Learned estimates of DFT results for real and hypothetical materials (not simulated directly):

| Formula | Space group | Method | Interband ε2 (2 eV) |
|---|---|---|---|
| Pr3AsGe2 | P4/mmm | ML-r2SCAN | 13.0 |
| Ir1 P1 Ti1 | No. 11 | ML-r2SCAN | 25.3 |
| ScTiHf4Ga2 | I41/amd | ML-r2SCAN | 20.9 |
| Ba1 Ir2 Ti5 | No. 71 | ML-r2SCAN | 17.8 |
| Mn1 Pt12 Zn3 | No. 38 | ML-r2SCAN | 23.9 |
| Ca2 La1 Zn1 | No. 99 | ML-r2SCAN | 11.3 |
| K1 Si3 Zn4 | No. 44 | ML-r2SCAN+rVV10 | 13.2 |
| Ga1 Ge1 Pt1 | No. 62 | ML-r2SCAN | 15.1 |
| Ba3 Ca3 Pd4 | No. 38 | ML-r2SCAN | 11.9 |
| Sc2Ru3In | R-3m | ML-r2SCAN | 23.7 |
| Al1 Ir1 Ti1 | No. 189 | ML-r2SCAN | 30.2 |
| Ga4 Rh2 Ru1 Sc1 | No. 166 | ML-r2SCAN | 19.7 |
| Ba2 F8 La1 | No. 71 | ML-r2SCAN | 0.325 |
| Au1 Ga4 La2 Pd1 | No. 38 | ML-r2SCAN | 22.0 |
| Ag2 Er3 Pt1 | No. 65 | ML-r2SCAN | 7.0 |
| La2Mg6In3 | P-62m | ML-r2SCAN | 19.4 |
| BaTiAl3 | P4/nmm | ML-r2SCAN | 18.8 |
| Ba5 Si6 | No. 65 | ML-r2SCAN | 8.0 |
| Sr5Zn5Li | P-6m2 | ML-r2SCAN | 8.5 |
| Al4 Au3 Si2 Y2 | No. 65 | ML-r2SCAN | 12.5 |
| Al4 Co1 Ir1 Y2 | No. 38 | ML-r2SCAN | 17.7 |
| W1 Y5 | No. 65 | ML-r2SCAN | 17.5 |
| Zn4Si9Ag8P3Ir16 | P-4m2 | ML-r2SCAN | 17.4 |
| Cu5 Sc6 Zn1 | No. 65 | ML-r2SCAN | 7.3 |
| YAg4Mg | P3121 | ML-r2SCAN | 13.7 |
| LuCu6O8I | Fm-3m | ML-r2SCAN | 5.76 |
| Ta4B3P | P63/mmc | ML-r2SCAN | 21.9 |
| As2 Ca2 Rh1 | No. 127 | ML-r2SCAN+rVV10 | 11.8 |
| Ca3CuAu | C2/m | ML-r2SCAN | 7.1 |
| Ir6 Sb3 Si1 Y1 | No. 187 | ML-r2SCAN | 18.4 |
| F1 O3 Ru1 | No. 47 | ML-r2SCAN | 5.38 |
| Ba1 Sc5 Sr6 | No. 71 | ML-r2SCAN | 10.3 |